| compound | space group | system | theory | remark | result |
|---|---|---|---|---|---|
| monoclinic VAsO4 | P21/c, monoclinic | - | ML-DFT-r2SCAN | - | Debye temperature of the mean phonon frequency 811 K |
| monoclinic Ag4HgP12 | P21/c, monoclinic | V_P, under the most favorable growth conditions for the defect | ML-r2SCAN+rVV10 with HSE06 band edges | further charges may be stable | formation energy with Fermi level at valence band top (charge -1) 2.4 eV |
| monoclinic CsBa(CO3)F | Pm, monoclinic | - | ML-DFT-r2SCAN | - | electron polaron binding 169 meV |
| triclinic C10H6Cl3NO2S | P-1, triclinic | T = 300 K | ML-DFT-r2SCAN | - | lattice thermal diffusivity 0.9 mm²/s |